Estimates, from a fitted model

For each compound: ML-estimated Debye temperature θ_D [K]; ML-estimated total thermal conductivity [W m⁻¹ K⁻¹]
As$_2$KRu$_2$ | 230 12
AgSi$_2$ | 350 11
AgDySe$_3$Sr | 220 1.0
Bi2As3S2 | 200 0.9
phosphorus mononitride | 530 48
EuPb$_2$Pd | 150 13
Sc$_{0.1}$Mg$_{0.9}$ | 410 40
CrPY | 410 6.6
Ge4Pd | 310 20
Au$_{12}$Sc | 170 65
La$_4$P$_5$Rh$_2$ | 290 4.5
Nd$_4$O$_4$S$_{2.9}$Se$_{0.1}$ | 320 2.6
CaCu$_3$O$_6$Sn | 430 3.0
NdPdCd2 | 190 18
Co$_2$SnSr | 250 7.5
Bi$_{14}$Co$_3$ | 120 6.9
La$_{0.5}$Gd$_{0.5}$ | 150 9
BaCrLi$_2$N$_3$ | 410 2.7
Al$_9$Ni$_4$Tb$_{11}$ | 280 10
Tb5S8 | 310 2.1
Al$_2$Fe$_5$Lu | 390 11
Mg2.96Cd0.04Sb0.995Bi0.995Te0.01 | 190 1.2
Hf$_3$Mg$_{20}$P$_6$ | 380 17
MgPd$_{1.25}$Bi$_{0.04}$Sb$_{0.96}$ | 270 25
CrDy0.7Ge3La0.3 (P63/mmc) | 290 2.8
B$_2$NiY | 590 23
N$_3$TaTiZr | 600 27
Cu$_3$NiO$_6$Pt | 340 3.6
CoGe$_3$Y | 340 18
Si2Ru2Zn3 | 380 15
Pr3Cu5Sn6Au | 250 24
Ni$_{0.9}$Co$_{0.1}$Se$_2$ | 300 3.3